Values estimated by a neural network for possibly hypothetical materials

According to ML-r2SCAN with HSE06 band edges, C on Sb's site in Hf2Pd2AlSb (I-42d) (remark: further charges may be stable) has an acceptor ionization energy (0/-1) of 0.1 eV. At the ML-r2SCAN+rVV10 level, the Sc(0001)–1L-SnSe interface shows an unrelaxed work of adhesion of 4.2 J/m2. According to ML-r2SCAN meta-GGA, Rb2Fe2Ga2O7(0001) (No. 162) has a surface energy γ of 0.6 J/m2. At the ML-HSE06 hybrid DFT level, SrBiO2F(100) (No. 11) (from the bulk band edges) shows an IP of 6.1 eV. At the ML-HSE06 hybrid DFT level, Rb6FeNiCl10 (No. 140) shows an optical dielectric constant of 2.6. At the ML-r2SCAN meta-GGA level, the a-SiO2/a-HfO2 interface with Tb–Ca oxide interlayer (cation ratio 75:25) (remark: a learned potential made the glass; this method failed a lab check; the HfO2 is largely crystalline) shows a gate threshold voltage shift of -0.56 V. At the ML-r2SCAN+rVV10 level, FrPaCl6 (No. 166) shows a conduction-band effective mass of 23 mₑ. At the ML-r2SCAN meta-GGA level, amorphous silicon yttrium scandium aluminum oxide (Y/(Si+Y+Sc+Al) = 0.24, Sc/(Si+Y+Sc+Al) = 0.17, Al/(Si+Y+Sc+Al) = 0.03) (remark: a learned potential made the glass) shows a ΔEf of -3.3 eV per atom. At the ML-r2SCAN meta-GGA level, the VB2/ZnO(000-1) interface shows an interface energy E_int of 0.4 J/m2. According to ML-HSE06 hybrid DFT, Li on Mg's site in MgCd7Te8 (F-43m) (remark: further charges may be stable) has an acceptor ionization energy (0/-1) of 0.1 eV. At the ML-r2SCAN with hybrid band edges level, the amorphous Sc0.9Sr0.1Si1.45/GaN heterojunction (remark: a learned potential made the glass; this method failed a lab check) shows an electron barrier height of 0.9 eV. According to ML-r2SCAN+D3, amorphous Te-Ge-Sb (16 at.% Ge and 7 at.% Sb, balance Te) (remark: a learned potential made the glass) has an estimated band gap excluding tail states of 0.9 eV. At the ML-r2SCAN meta-GGA level, AgBi2NbO6 (P21/c) shows a mh of 2.5 mₑ. At the ML-r2SCAN meta-GGA level, amorphous BAlON (41 at.% B, 2.2 at.% Al, 40.9 at.% O and 15.9 at.% N) (remark: a learned potential made the glass) shows an ε(0) of 4.2. At the ML-r2SCAN meta-GGA level, the (100) face of MgGeAs2 (magnesium germanium arsenide) (No. 33) (from the bulk band edges) shows an IP of 5.2 eV. At the ML-r2SCAN meta-GGA level, U4InN2Si (No. 187) shows an unscreened plasma frequency of 1.9 eV. According to ML-r2SCAN+rVV10, Ni3Ir (No. 221) has an E_form of 0.0 eV per atom. At the ML-r2SCAN meta-GGA level, amorphous silicon sodium titanium oxide (Na/(Si+Na+Ti) = 0.18, Ti/(Si+Na+Ti) = 0.11) (remark: a learned potential made the glass) shows an ε(0) of 5.5. At the ML-r2SCAN with HSE06 band edges level, the point defect H_i in BaInCrF6 (No. 156) (in the growth that favours it most) (remark: further charges may be stable) shows a ΔHf (EF = E_VBM + Eg/2) of 1.6 eV. At the ML-r2SCAN meta-GGA level, the neutral point defect V_N in Al8N (No. 136) (N-rich) shows an energy of formation of 2.6 eV. According to ML-r2SCAN+rVV10, C17H18O (No. 2) has a conduction-band effective mass of 6 mₑ. At the ML-r2SCAN+rVV10 level, a single calcium impurity atom in Fe (iron) (No. 12) shows a ΔH_sol (elemental solute reference) of 3.1 eV. According to ML-r2SCAN meta-GGA, Ac2Mg3Hg4Pt3Au6 (No. 6) has an estimated E_gap of 0.0 eV. At the ML-HSE06 + spin-orbit coupling level, the interface of Zn0.4375Cd0.5625S0.5625Te0.4375 with MgS1−xTex (x = 0.4375) (substrate: InP(110)) (remark: this method failed a lab check) shows a conduction band step from Zn0.4375Cd0.5625S0.5625Te0.4375 to MgS0.5625Te0.4375 of 0.9 eV. According to an ML model of the study of adsorption in HSE06+D4 (starting from r2SCAN's structures), the (010) surface of GdPdIn2 (Cmcm) has a fluorine adsorption energy E_ads at the HSE06-D4 level of -2.2 eV. At the ML-r2SCAN with HSE06 band edges level, the NbO/GaN(10-10) interface (remark: this method failed a lab check) shows an n-type barrier height of 0.7 eV. At the ML-r2SCAN+rVV10 level, a film of Ni(111) on SnO2(110) (rutile structure) (remark: this method failed a lab check) shows an ideal work of separation (W_sep) of 1.9 J/m2. At the ML-r2SCAN meta-GGA level, IrRe on amorphous Al2O3 with 7 O/nm² between them (remark: a learned potential made the glass) shows an unrelaxed W_sep of 1.6 J/m2. At the ML-r2SCAN meta-GGA level, Cu4Nb4TeSe7(011) (No. 3) shows a surface energy γ of 0.6 J/m2. According to ML-r2SCAN meta-GGA, KHf7ZrSi8Au7 (P21) has an estimated E_gap of 0.0 eV. According to ML-r2SCAN meta-GGA, the neutral point defect V_Pt in Sc2MnZnGa12Pt2 (No. 119) (Pt-rich) has an energy of formation of 2.7 eV. At the ML-r2SCAN+rVV10 level, ScSiSe3 (No. 162) shows a conduction-band effective mass of 0.8 mₑ.